Estimated by a model fitted to DFT

At the ML-predicted r2SCAN+rVV10 level, the CuS(0001)/Zr₃O(0001) interface shows an ideal work of separation (W_sep) of 4.78 J/m^2.